compound & functional & interfacial energy γ [J m-2] \\
\hline
ZrBi/F-terminated diamond (110) interface & ML-r2SCAN & -4.43 \\